# A fitted model's guesses for known or invented materials

[ML-r2SCAN] In5C3 in P-1, No. 2: formation energy = 0.00 eV atom⁻¹
[ML-HSE06] BeSeO3·H2O(100) in P2_12_12_1, No. 19, from the bulk band edges: IP = 8.03 eV
[ML-r2SCAN] amorphous SiO2/HfO2 with an oxide layer of 50% C and 50% La (remark: a learned potential made the glass; this method failed a lab check; the HfO2 is largely crystalline): threshold voltage shift = -0.609 V
[ML-r2SCAN+rVV10] 1L BiOI in contact with CoSi2(111): unrelaxed W_sep = 0.28 J/m2
[ML-HSE06] CdS in P6_3mc, No. 186, substitutional N impurity at the S site (remark: further charges may be stable): (0/-) CTL above the VBM = 0.64 eV
[ML-r2SCAN] β-Hf, dilute solid solution of silicon: enthalpy of solution from the pure element = -0.58 eV
[ML-r2SCAN] Ti(SO4)2 in R3, No. 146: formation energy = -1.87 eV atom⁻¹
[ML-r2SCAN] Si3AgGe10SbO29 in P-6m2, No. 187: CBM effective mass = 0.43 mₑ
[ML-r2SCAN] Ba2GdSbO6 in R-3, No. 148: shear modulus μ = 65 GPa
[ML-r2SCAN] Hf5C3Sb2 in R3m: estimated VBM–CBM gap = 0.00 eV
[ML-r2SCAN] Zr2Ga/InAlAs2(110) Schottky contact: interface energy = 0.00 J/m2
[ML-r2SCAN] YAlNi3(20-21) in P6_3/mmc, No. 194: surface energy γ = 1.81 J/m2
[ML-r2SCAN] TaMoC in P3m1, No. 156: formation energy = -0.40 eV atom⁻¹
[ML-r2SCAN] ZnZr3N in P1, No. 1: electrical resistivity at 300 K = 102 μΩ cm
[ML-HSE06 + spin-orbit coupling] junction between Si0.75Ge0.25 and Si0.6875Ge0.3125 grown on AlAs(001) (remark: this method failed a lab check): CBO (Si0.6875Ge0.3125 − Si0.75Ge0.25) = 0.06 eV
[ML-r2SCAN+rVV10 with HSE06 band edges] ZrAl3(101) (I4/mmm) deposited on BiSe2(100) (C2/m) (remark: this method failed a lab check): Schottky barrier to the conduction band = 0.45 eV
[ML-r2SCAN] amorphous yttrium silicon oxynitride (Si/(Y+Si) = 0.31, N/(N+O) = 0.2) (remark: a learned potential made the glass): energy of formation per atom = -3.10 eV atom⁻¹
[ML-RPBE] YPd4Mg2(211) in P4_2/mnm, No. 136: RPBE adsorption energy of H = -0.36 eV
[ML-r2SCAN] Co2RhTe4 in Fd-3m, No. 227: shear modulus μ = 40.0 GPa
[ML-r2SCAN, quasi-harmonic to first order] La3Se4 in I-43d: r²SCAN orientation-averaged coefficient of linear thermal expansion at 300 K = 17.2 ppm/°C
[ML-r2SCAN+rVV10] C15H14BrMnN2O3S in P-1: CBM effective mass = 10.7 mₑ
[ML-r2SCAN with hybrid band edges] a-N2O5/GaN interface (remark: a learned potential made the glass; this method failed a lab check): conduction band offset (CBO, N2O5 relative to GaN) = 2.66 eV
[ML-r2SCAN+rVV10] ZrPo3(100) in P2_1/m, No. 11: vacuum work function = 4.59 eV
[ML-r2SCAN] Ba3Ni on a-HfO2 (remark: a learned potential made the glass): rigid work of separation = 2.34 J/m2